Output of a DFT surrogate for materials that may not exist (not calculations).

| crystal | symmetry | case | functional | E_ad of F using r²SCAN [eV] |
|---|---|---|---|---|
| La6Ti6Ni5Au2N7 | P21/c, monoclinic | (010) surface | ML-r²SCAN | -2.78 |